Cs2Al2(Te4O10)(TeO3)2 [No. 2] by ML-r²SCAN shifted to the HSE06 gap => direct absorption coefficient at 589 nm 0 per μm